Estimates for ideal, clean interfaces

[ML-r²SCAN+rVV10] CaF2 (111) on a HfSe3 (10-1) substrate: work per unit area to separate the interface into two free surfaces = 0.44 J m⁻²
[ML-r²SCAN+rVV10] cubic TaN (100) on a Hf3AlN (010) substrate: work per unit area to separate the interface into two free surfaces = 3.46 J m⁻²
[ML-r²SCAN+rVV10] Cmce CoGe2(201) on Pm-3m ThTe(110): work per unit area to separate the interface into two free surfaces = 2.02 J m⁻²
[ML-r²SCAN+rVV10] FePd (001) on a Dy (0001) substrate: work per unit area to separate the interface into two free surfaces = 3.61 J m⁻²
[ML-r²SCAN+rVV10] Zr-terminated orthorhombic perovskite-structured CaZrO3 (010) with a CuAu (101) overlayer (remark: this method failed a lab check: a work of adhesion's change between two substrates): reversible work per unit area to separate the interface into two free surfaces = 1.18 J m⁻²
[ML-r²SCAN+rVV10] YbIn (110) on a B6As (10-11) substrate (remark: this method failed a lab check: work of separation): work per unit area to separate the interface into two free surfaces = 2.49 J m⁻²
[ML-r²SCAN+rVV10] MoP (10-11) on a Na (110) substrate: work per unit area to separate the interface into two free surfaces = 1.41 J m⁻²
[ML-r²SCAN+rVV10] Ni2Si (001) on a CaAg (111) substrate: work per unit area to separate the interface into two free surfaces = 2.53 J m⁻²
[ML-r²SCAN+rVV10] HfMo2 (110) on a ScGe (001) substrate: work per unit area to separate the interface into two free surfaces = 3.64 J m⁻²
[ML-r²SCAN+rVV10] InS (010) on an AlSb (111)B substrate: work per unit area to separate the interface into two free surfaces = 0.78 J m⁻²
[ML-r²SCAN+rVV10] Ca (111) on a Ga (001) substrate: work per unit area to separate the interface into two free surfaces = 1.93 J m⁻²
[ML-r²SCAN+rVV10] I41/amd Sn(100) on P-3m1 CaCd2Sb2(10-11) (remark: this method failed a lab check: work of separation): work per unit area to separate the interface into two free surfaces = 0.6 J m⁻²
[ML-r²SCAN+rVV10] Fm-3m YP(100) on P-4m2 Ga2AsP(100) [zincblende (110)] (remark: this method failed a lab check: work of separation): work per unit area to separate the interface into two free surfaces = 0.77 J m⁻²
[ML-r²SCAN+rVV10] NbB2 (0001) on a Ge (111) substrate (remark: this method failed a lab check: work of separation): work per unit area to separate the interface into two free surfaces = 3.42 J m⁻²
[ML-r²SCAN+rVV10] Cmce Ba2PdF6(100) on F-43m TbNiSb(100): work per unit area to separate the interface into two free surfaces = 1.67 J m⁻²
[ML-r²SCAN+rVV10] GaSb (110) on a SiO2 (100) (I-42d) substrate: work per unit area to separate the interface into two free surfaces = 1.43 J m⁻²
[ML-r²SCAN+rVV10] HfMo2 (110) on a NdCd (100) substrate: work per unit area to separate the interface into two free surfaces = 3.38 J m⁻²
[ML-r²SCAN+rVV10] Si-terminated caesium chloride-structured RuSi (111) with a RuAl (110) overlayer (remark: this method has passed no lab check, and failed one on pairs that react): reversible work per unit area to separate the interface into two free surfaces = 3.92 J m⁻²
[ML-r²SCAN+rVV10] Al2O3 (11−20) (corundum type) with a Sn (100) overlayer (remark: this method failed a lab check: a work of adhesion's change between two substrates): reversible work per unit area to separate the interface into two free surfaces = 0.57 J m⁻²
[ML-r²SCAN+rVV10] I4/mmm TiAl3(101) on C2/c LuNbO4(110) (remark: this method failed a lab check: work of separation): work per unit area to separate the interface into two free surfaces = 1.36 J m⁻²
[ML-r²SCAN+rVV10] Y3Ge5 (001) on a NbP (001) substrate: work per unit area to separate the interface into two free surfaces = 3.22 J m⁻²
[ML-r²SCAN+rVV10] Ho (10-10) on a BaMoO3 (110) substrate: work per unit area to separate the interface into two free surfaces = 3.17 J m⁻²
[ML-r²SCAN+rVV10] SrRuO3 (010) on an In (001) substrate: work per unit area to separate the interface into two free surfaces = 1.43 J m⁻²
[ML-r²SCAN+rVV10] orthorhombic perovskite-structured LaInO3 (001) with a Fe (110) overlayer (remark: this method failed a lab check: a work of adhesion's change between two substrates): reversible work per unit area to separate the interface into two free surfaces = 2.15 J m⁻²